## (HfO<sub>2</sub>)<sub>0.52</sub>(SnO<sub>2</sub>)<sub>0.48</sub> glass
ML-r2SCAN+rVV10 results
remark: a learned potential made the glass
Young's modulus (Y): 138 GPa

## Ti<sub>0.57</sub>Al<sub>0.43</sub>O<sub>1.411</sub>N<sub>0.249</sub> glass
ML-r2SCAN+rVV10 results
remark: a learned potential made the glass
Young's modulus (Y): 152 GPa

## (Ga<sub>2</sub>O<sub>3</sub>)<sub>0.515</sub>(SiO<sub>2</sub>)<sub>0.485</sub> glass
ML-r2SCAN+rVV10 results
remark: a learned potential made the glass
Young's modulus (Y): 85 GPa

## (Al<sub>2</sub>O<sub>3</sub>)<sub>0.45</sub>(Nb<sub>2</sub>O<sub>5</sub>)<sub>0.29</sub>(B<sub>2</sub>O<sub>3</sub>)<sub>0.26</sub> glass
ML-r2SCAN+rVV10 results
remark: a learned potential made the glass
Young's modulus (Y): 92 GPa

## Zr<sub>0.62</sub>Al<sub>0.38</sub>O<sub>0.868</sub>N<sub>0.628</sub> glass
ML-r2SCAN+rVV10 results
remark: a learned potential made the glass
Young's modulus (Y): 154 GPa

## W<sub>29</sub>Te<sub>16</sub>Se<sub>55</sub> glass (at.%)
ML-r2SCAN+rVV10 results
remark: a learned potential made the glass
Young's modulus (Y): 35 GPa

## amorphous Zn63Si25Ir12 oxide
ML-r2SCAN+rVV10 results
remark: a learned potential made the glass
Young's modulus (Y): 85 GPa

## amorphous Se31Te69
ML-r2SCAN+rVV10 results
remark: a learned potential made the glass
Young's modulus (Y): 18 GPa

## amorphous Fe86Ta14
ML-DFT-r2SCAN results
remark: a learned potential made the glass; the modulus is about 15% above a fully relaxed glass's
Young's modulus (Y): 150 GPa

## (La<sub>2</sub>O<sub>3</sub>)<sub>0.462</sub>(Ta<sub>2</sub>O<sub>5</sub>)<sub>0.248</sub>(ZrO<sub>2</sub>)<sub>0.291</sub> glass
ML-r2SCAN+rVV10 results
remark: a learned potential made the glass
Young's modulus (Y): 92 GPa

## Ti<sub>34</sub>Si<sub>45</sub>S<sub>21</sub> glass (at.%)
ML-r2SCAN+rVV10 results
remark: a learned potential made the glass
Young's modulus (Y): 112 GPa

## Si<sub>34</sub>Sb<sub>41</sub>Se<sub>25</sub> glass (at.%)
ML-r2SCAN+rVV10 results
remark: a learned potential made the glass
Young's modulus (Y): 35 GPa

## (TiO<sub>2</sub>)<sub>0.407</sub>(B<sub>2</sub>O<sub>3</sub>)<sub>0.198</sub>(SiO<sub>2</sub>)<sub>0.395</sub> glass
ML-r2SCAN+rVV10 results
remark: a learned potential made the glass
Young's modulus (Y): 56 GPa

## glassy Mo<sub>90</sub>Fe<sub>10</sub> (at.%)
ML-DFT-r2SCAN results
remark: a learned potential made the glass; the modulus is about 15% above a fully relaxed glass's
Young's modulus (Y): 163 GPa

## Ga<sub>48</sub>Se<sub>16</sub>S<sub>36</sub> glass (at.%)
ML-r2SCAN+rVV10 results
remark: a learned potential made the glass
Young's modulus (Y): 52 GPa

## (In<sub>2</sub>O<sub>3</sub>)<sub>0.415</sub>(ZnO)<sub>0.323</sub>(Ga<sub>2</sub>O<sub>3</sub>)<sub>0.123</sub>(SiO<sub>2</sub>)<sub>0.138</sub> glass
ML-r2SCAN+rVV10 results
remark: a learned potential made the glass
Young's modulus (Y): 102 GPa

## (HfO<sub>2</sub>)<sub>0.74</sub>(Al<sub>2</sub>O<sub>3</sub>)<sub>0.105</sub>(MgO)<sub>0.155</sub> glass
ML-r2SCAN+rVV10 results
remark: a learned potential made the glass
Young's modulus (Y): 150 GPa

## amorphous Si36P35B29 oxide
ML-r2SCAN+rVV10 results
remark: a learned potential made the glass
Young's modulus (Y): 51 GPa

## (HfO<sub>2</sub>)<sub>0.46</sub>(ZrO<sub>2</sub>)<sub>0.37</sub>(TiO<sub>2</sub>)<sub>0.17</sub> glass
ML-r2SCAN+rVV10 results
remark: a learned potential made the glass
Young's modulus (Y): 141 GPa

## Ge<sub>32</sub>Sb<sub>37</sub>Te<sub>8</sub>S<sub>23</sub> glass (at.%)
ML-r2SCAN+rVV10 results
remark: a learned potential made the glass
Young's modulus (Y): 34 GPa

## Si<sub>0.76</sub>B<sub>0.24</sub>O<sub>0.513</sub>N<sub>0.912</sub> glass
ML-r2SCAN+rVV10 results
remark: a learned potential made the glass
Young's modulus (Y): 171 GPa

## Ag<sub>37</sub>Ge<sub>19</sub>Te<sub>44</sub> glass (at.%)
ML-r2SCAN+rVV10 results
remark: a learned potential made the glass
Young's modulus (Y): 35 GPa

## Sb<sub>35</sub>Te<sub>14</sub>S<sub>51</sub> glass (at.%)
ML-r2SCAN+rVV10 results
remark: a learned potential made the glass
Young's modulus (Y): 21 GPa

## Ge<sub>0.48</sub>Ba<sub>0.35</sub>Hf<sub>0.17</sub>O<sub>1.004</sub>N<sub>0.43</sub> glass
ML-r2SCAN+rVV10 results
remark: a learned potential made the glass
Young's modulus (Y): 68 GPa

## Ta<sub>27</sub>Si<sub>51</sub>B<sub>22</sub> glass (at.%)
ML-DFT-r2SCAN results
remark: a learned potential made the glass; the modulus is about 15% above a fully relaxed glass's
Young's modulus (Y): 162 GPa

## (Ta<sub>2</sub>O<sub>5</sub>)<sub>0.445</sub>(WO<sub>3</sub>)<sub>0.438</sub>(Ga<sub>2</sub>O<sub>3</sub>)<sub>0.117</sub> glass
ML-r2SCAN+rVV10 results
remark: a learned potential made the glass
Young's modulus (Y): 63 GPa

## amorphous W64Ni36
ML-DFT-r2SCAN results
remark: a learned potential made the glass; the modulus is about 15% above a fully relaxed glass's
Young's modulus (Y): 202 GPa

## Hf<sub>0.46</sub>Si<sub>0.37</sub>Al<sub>0.17</sub>O<sub>0.766</sub>N<sub>0.766</sub> glass
ML-r2SCAN+rVV10 results
remark: a learned potential made the glass
Young's modulus (Y): 161 GPa

## amorphous Mo47C25H20B8 at 1.902 g/cm³
ML-r2SCAN+rVV10 results
remark: a learned potential made the glass
Young's modulus (Y): 185 GPa

## Ge<sub>12</sub>As<sub>63</sub>Te<sub>25</sub> glass (at.%)
ML-r2SCAN+rVV10 results
remark: a learned potential made the glass
Young's modulus (Y): 26 GPa

## amorphous Nb97Hf3 oxide
ML-r2SCAN+rVV10 results
remark: a learned potential made the glass
Young's modulus (Y): 65 GPa

## P<sub>0.69</sub>Ti<sub>0.31</sub>O<sub>1.916</sub>N<sub>0.286</sub> glass
ML-r2SCAN+rVV10 results
remark: a learned potential made the glass
Young's modulus (Y): 75 GPa